A fitted model's guesses for known or invented materials.

We ran ML-r2SCAN+rVV10 on P4/mmm NbRu(101) on Cmc21 WP2(010) (remark: this method failed a lab check) and found that its W$_{sep}$ is 3.16 J/m2. When the TmAu(110)/PbS(100) interface is calculated with ML-r2SCAN+rVV10 (remark: this method failed a lab check), the W$_{sep}$ is 1.56 J/m2. When Y$_4$Ge$_5$Si$_2$ (space group P2/m) is calculated with ML-r2SCAN, the bulk resistivity at room temperature is 38.6 μΩ cm. We ran ML-r2SCAN+rVV10 on CaSrMoFe (space group R3m) and found that its predicted bandgap energy is 0.00 eV. When RaSn$_2$ClF$_5$ (space group Pnma) is calculated with ML-r2SCAN, the r2SCAN high-frequency relative permittivity is 3.24. We ran ML-r2SCAN on Pu$_3$ScGe$_{20}$ (space group R$\bar{3}$m) (remark: without LO-TO splitting) and found that its top zone-centre optical mode is 250 cm^-1. We ran ML-r2SCAN on melt-quenched amorphous SiAlTaO$_x$N$_y$ (Si:Al:Ta = 54:33:13, O:N = 84:16) (remark: a learned potential made the glass) and found that its predicted bandgap with tail states is 3.10 eV. We ran ML-r2SCAN+U on SrZn$_3$O$_4$ (space group Cmmm) and found that its bulk modulus B is 131 GPa. When the (11$\bar{2}$2) Mg$_3$SiPN$_5$ surface (space group P6$_3$mc) is calculated with ML-r2SCAN+rVV10, the ionization energy is 4.13 eV. We ran ML-r2SCAN on ZnIn$_2$O$_4$ (space group Fd$\bar{3}$m) and found that its CBM effective mass is 0.215 m0. We ran ML-r2SCAN with HSE06's shift on melt-quenched amorphous Sn$_{0.65}$Hf$_{0.28}$Si$_{0.07}$O$_2$ (remark: a learned potential made the glass; this method failed a lab check) and found that its predicted Tauc gap energy E$_T$ is 3.14 eV. When amorphous Y51Mo27Ca22 oxide is calculated with ML-r2SCAN+rVV10 (remark: a learned potential made the glass), the Young modulus is 85 GPa. When AsSbS$_3$ (space group Pnma) is calculated with ML-r2SCAN and r2SCAN+rVV10, the static dielectric constant is 59.0. We ran ML-r2SCAN+U on Ga6Co5AsPt3O23 (space group P21/c) (remark: without LO-TO splitting) and found that its top zone-centre optical mode is 758 cm^-1. When a-Al$_2$O$_3$ with a crystalline Y$_3$ZrN$_4$ metal gate is calculated with ML-r2SCAN (remark: a learned potential made the glass), the W$_{sep}$ (unrelaxed) is 2.02 J/m2. We ran ML-r2SCAN on KRbTiSO$_2$ (space group R3m) and found that its effective mass of holes is 1.82 m0.